Rough figures, taken from calculations and perturbed at random

Crystal; Space group; System; Functional; +1/0 ionization level above the VBM [eV]
diamond cubic Si; Fd-3m; Sb on Si's site next to interstitial N; approximate HSE06; 0.43